Machine-learning estimates, not calculations

orthorhombic LaFeO3(100)/cubic AlP(110) interface | estimated r²SCAN+rVV10 | ideal work of separation 2.01 J m-2
P42/mnm IrO2(100) on P6/mmm FeSn(10-10) | estimated r²SCAN+rVV10 | ideal work of separation 3.12 J m-2
Fm-3m Ac(111) on Cmc21 Rb2S3(100) | estimated r²SCAN+rVV10 (remark: this method failed a lab check: work of separation) | ideal work of separation 2.52 J m-2
orthorhombic ScGe(111)/tetragonal IrO2(100) interface | estimated r²SCAN+rVV10 | ideal work of separation 4.57 J m-2
P6/mmm CoSn(10-10) on Cmcm Ca3VN3(001) | estimated r²SCAN+rVV10 (remark: this method failed a lab check: work of separation) | ideal work of separation 2.03 J m-2
Pm-3m FeNi3(111) on Fm-3m Ni(100) | estimated r²SCAN+rVV10 | ideal work of separation 4.28 J m-2
P-62m Pt2Ge(10-11) on P4/mmm CoPt(100) | estimated r²SCAN+rVV10 | ideal work of separation 3.66 J m-2
I-4 Zr3Te(110) on Pnma CsPbBr3(010) | estimated r²SCAN+rVV10 (remark: this method failed a lab check: work of separation) | ideal work of separation 2.01 J m-2
hexagonal Nb4AlC3(0001)/hexagonal SrAg5(0001) interface | estimated r²SCAN+rVV10 | ideal work of separation 2.77 J m-2
I4/mmm WSi2(110) on Fm-3m Co2MnAl(111) | estimated r²SCAN+rVV10 | ideal work of separation 4.36 J m-2
tetragonal Ba2ZrO4(001)/tetragonal ZnIn2Te4(100) interface | estimated r²SCAN+rVV10 | ideal work of separation 0.34 J m-2
cubic TiN(100)/tetragonal CaHCl(001) interface | estimated r²SCAN+rVV10 (remark: this method failed a lab check: work of separation) | ideal work of separation 0.38 J m-2
tetragonal Nb3Si(100)/cubic Nb(100) interface | estimated r²SCAN+rVV10 | ideal work of separation 4.09 J m-2
tetragonal Si3Ge(210) [diamond structure (310)]/tetragonal GeO2(100) interface | estimated r²SCAN+rVV10 | ideal work of separation 1.18 J m-2
I41md TaP(001) on Fm-3m SrSe(100) | estimated r²SCAN+rVV10 (remark: this method failed a lab check: work of separation) | ideal work of separation 1.37 J m-2
cubic Pd(110)/cubic TiIr3(100) interface | estimated r²SCAN+rVV10 | ideal work of separation 4.67 J m-2